Values estimated by a neural network for possibly hypothetical materials

ML-r²SCAN+rVV10 with HSE06 band edges predicts that the Zn self-interstitial (Znᵢ) in MgZn₃Te₄ [P4̄3m] (remark: further charges may be stable) has a transition level above valence band (+1/0) of 1.56 eV.
ML-r²SCAN+U predicts that Ba7Fe(BC3)6 [R-3m] has a formation energy of -0.22 eV per atom.
ML-r²SCAN+rVV10 gives CaAcAgP₄Se₆ [P2₁] an estimated band gap of 1.44 eV.
ML-HSE06 + SOC gives the indium arsenide/In₀.₀₆₂₅Ga₀.₉₃₇₅As₀.₁₂₅Sb₀.₈₇₅ heterojunction, coherently strained to (001)-oriented In₀.₃₇₅Al₀.₆₂₅As (remark: this method failed a lab check) an electron barrier from the first layer into the second of 0.90 eV.
ML-HSE06 predicts that the (201) surface of LiAl3P2S2 [P-4m2] (from the bulk band edges) has an ionization energy of 6.35 eV.
ML-r²SCAN gives non-crystalline Hf–Al–Lu–Ti–O (19.6 at.% Hf, 10 at.% Al, 3.9 at.% Lu, 2.1 at.% Ti and 64.3 at.% O) (remark: a learned potential made the glass) a static dielectric constant of 16.2.
ML-r²SCAN+rVV10 gives a neutral Se vacancy defect (Vac_Se) in Sr₁₁Sb₄Se₅ [Cc] (in the selenium-rich limit) a formation energy of 5.05 eV.
ML-r²SCAN with hybrid band edges gives the a-Sn₀.₇Si₀.₃O₂/silicon interface (remark: a learned potential made the glass; this method failed a lab check) an electron barrier of -0.66 eV.